Y6Ge2AsSe3 (space group C2/m) by ML-DFT-r2SCAN -> ε2 at 0.5 eV excluding the intraband (Drude) term 0.92